compound	space group	functional	remark	result
Cr3Ti on top of a-Al2O3	-	ML-DFT (r2SCAN)	a learned potential made the glass	unrelaxed W_sep 3.02 J/m^2
Tm2SiO4Te	P21/c, #14	ML-DFT (r2SCAN)	-	enthalpy of formation -3.25 eV atom⁻¹
P6322 Ni3N(0001) on P42/mnm GeO2(110)	-	ML-r²SCAN+rVV10	this method failed a lab check	work of separation (WoS) 1.65 J/m^2
Ag2MoS4	I-42m, #121	ML-r²SCAN+rVV10	without LO-TO splitting	highest Γ-point phonon frequency 443 cm-1
Sr6Ni2Zn3As6	P-62m	ML-hybrid DFT (HSE06)	-	estimated electronic band gap 0.03 eV
MnIr(110) [P4/mmm]/lead(II) oxide (100) [Pbcm] Schottky contact	-	ML-r²SCAN+rVV10 with HSE06 band edges	this method failed a lab check	Ec − EF at the interface 0.64 eV
platinum monogermanide (011) [Pnma]/zinc germanium arsenide (100) [I-42d], coincidence cell 2	-	ML-r²SCAN+rVV10	this method failed a lab check	work of separation (WoS) 1.32 J/m^2
F in the Cu matrix (T = 850 K)	-	ML-DFT (r2SCAN)	-	GB segregation free energy -0.90 eV